Output of a DFT surrogate:

At the ML-r2SCAN+rVV10 level, C19H16ClPbO3 (space group P2, No. 3) shows a mean electron mass of 5.4 electron masses.
According to ML-r2SCAN+rVV10, the Na–Bi antisite pair in Na3BiS3 (space group P213, No. 198) (charge: 0) has an energy to exchange two nearby atoms of 0.80 eV.
At the ML-r2SCAN+rVV10 level, KMnF4·H2O (space group C2/c, No. 15) shows an estimated band gap of 1.68 eV.
At the ML-DFT (r2SCAN) level, the (2-1-11) surface of Li2Ca2NdLuF12 (space group P3) shows a surface energy of 0.71 J/m².
At the ML-DFT (r2SCAN) level, the PaTiRu2 (0001) surface (space group P-3m1, No. 164) shows a surface energy of 1.68 J/m².
At the ML-r2SCAN+rVV10 level, a-SiO2–Na2O (69.3 mol% SiO2, 30.7 mol% Na2O) (remark: a learned potential made the glass) shows a formation energy of -2.71 eV/atom.
According to ML-r2SCAN+rVV10, monolayer GeS on 1T-TaS2 has a unrelaxed work of separation of 0.33 J/m².
According to ML-DFT (r2SCAN), a-Si0.81Ta0.19O1.68N0.27 (remark: a learned potential made the glass) has a formation energy of -2.59 eV/atom.
At the ML-r2SCAN+rVV10 level, a-Ge16As41Se31S12 (at.%) (remark: a learned potential made the glass) shows a formation energy of -0.06 eV/atom.
According to ML-r2SCAN+rVV10 with HSE06 band edges, Ir(111) on Li2O(111) (antifluorite structure) has an electron barrier of 5.47 eV.
According to ML-DFT (r2SCAN), the Ca3BeON2 (102) surface (space group P4/mmm, No. 123) has a surface energy of 0.86 J/m².
According to ML-r2SCAN+rVV10 with HSE06 band edges, P42/mnm SnO2(101) on I4/mmm Th2N2Te(102) has a valence offset (film less substrate) of -2.91 eV.
According to ML-r2SCAN+rVV10, Na3LiZn2Ga2SiTe9 (space group P-1) has a mean lattice thermal conductivity with one isotope of each element at 300 K by the Boltzmann equation in r2SCAN of 0.44 W/(m K).
At the ML-DFT (r2SCAN) level, the GaSnAsO6 (10-11) surface (space group P-31c, No. 163) shows an ionization potential of 7.62 eV.
At the ML-DFT (r2SCAN) level, the (100) surface of Fe4CoAl5 (space group P4/m) shows a surface energy of 2.22 J/m².
At the ML-DFT (r2SCAN) level, the (11-22) surface of Al3In2Sn5O (space group P-3m1) shows a work function of 4.25 eV.